A fitted model's guesses for possibly hypothetical materials:

## trigonal BaCa$_{2}$Mo$_{2}$Pb$_{4}$O$_{12}$ (P$\bar{3}$m1, no. 164)
ML-r2SCAN+U results
longitudinal sound speed: 3.80 km/s

## monoclinic CaZr(PS$_{4}$)$_{2}$ (C2/m, no. 12)
ML-r²SCAN results
Young's modulus: 31.1 GPa

## orthorhombic TiMo$_{2}$Ir$_{2}$ (Fddd, no. 70)
ML-r²SCAN results
states at Fermi level: 0.65 per eV per atom

## triclinic C$_{7}$H$_{10}$Al$_{3}$FNO$_{12}$As$_{3}$ (P$\bar{1}$, no. 2)
ML-r2SCAN+SOC results
conduction spin splitting coefficient α: 0.0000 eV Å

## junction between GaAs$_{1-x}$Sb$_{x}$ (x = 0.9375) and AlAs$_{1-x}$Sb$_{x}$ (x = 0.5625) (substrate: InP(001))
ML-HSE06+SOC results
predicted first layer's gap: 0.66 eV

## rhombohedral ordered Mg$_{0.5}$Zn$_{0.5}$Po (R3m, no. 160)
ML-r2SCAN+rVV10 results
distance to the next conduction band: 1.88 eV

## Sc4Cu2Pt (R-3m)
ML-r²SCAN results
highest plasma frequency: 3.07 eV

## hexagonal Y$_{7}$MgIn$_{6}$Rh$_{2}$ (P6$_{3}$/mmc, no. 194)
ML-r²SCAN results
absorption of a small sphere in water (400 to 700 nm): 17.1 μm²/μm³

## BaTiMo(PO4)3 (P-1)
ML-r2SCAN+U results
magnetisation: 0.072 T

## β-Zr$_{2}$N$_{2}$S, antisite N on the S sublattice (N$_\text{S}$)
ML-DD-RSH-CAM results
remark: further charges may be stable
transition level below conduction band (0/-1): 1.39 eV

## I$\bar{4}$2d AgInS$_{2}$(110) on an I4$_{1}$/a CaMoO$_{4}$(112) substrate
ML-r2SCAN+rVV10 with HSE06 band edges results
conduction offset (film less substrate): -0.60 eV

## orthorhombic Ba$_{2}$Al(CO$_{3}$)$_{2}$F$_{3}$ (Pbcn, no. 60), 300 K
ML-r²SCAN results
lattice thermal conductivity (c): 1.82 W/(m K)

## trigonal GaGeSbSe (P3m1, no. 156)
ML-r2SCAN+rVV10 and r2SCAN results
mean longitudinal polar phonon: 25.1 meV

## orthorhombic TmRhH$_{4}$ (Pbam, no. 55)
ML-r²SCAN results
permittivity at 633 nm (ε1): 1.9

## Na3RhO4 (P-1)
ML-r²SCAN results
distance to the next valence band: 0.026 eV

## M-type terbium orthotantalate, Ta-site W (WTa)
ML-r2SCAN with HSE06 band edges results
remark: further charges may be stable; 4f levels left out
transition level below conduction band (+1/0): 1.97 eV